Estimated by a model fitted to DFT

beta-Ga2O3, F_i-Li_Ga by ML-estimated hybrid DFT (HSE06) (remark: shallow levels aren't counted) -> (−/2−) CTL above the VBM 2.19 eV